Estimates, from a fitted model

# ML-estimated band-gap energy [eV]; ML-estimated average volume per atom [Å³]
Cd12Ge17(Al4O29)2 | 4.3 11.31
Pb5Se2I6 | 1.9 36.4
Sb0.1P0.9Se | 2.1 26.6
BaC3 | 3.0 19.84
Pt4Zn8Ho16Sr17O57 | 3.1 13.56
Pm-3m CsC8Cl3O6 | 3.0 16.54
ErB66 | 0.9 7.68
Ca0.04Ba0.96Zn2As2 | 0.31 23.1
Al0.64In0.13Ga0.0575Fe0.1725N | 2.8 11.21
InAgTe2O8 | 2.5 13.14
InCe4PS9 | 2.0 23.8
MgAs | 1.1 21.7
Al1.98Cu0.02Se2.99 | 3.0 24.6
Cd0.45Hg0.55Se | 0.70 28.3
P21/c Os0.67Ru0.33AsS | 1.1 16.19
CdMg2As2 | 1.1 21.9
Rb0.95K0.05AlO2 | 6.2 15.58
CaCs2Te2 | 3.5 47.0
WCl5.92O0.08 | 2.4 26.4
Ba0.4Mg2.6S2Se | 3.6 22.0
PbVKS4 | 1.5 25.8
LaZn0.4Mn0.6SeO | 1.8 19.33
FeRbCs2I6 | 1.8 44.8
K0.92Tl0.08Cl | 6.6 31.9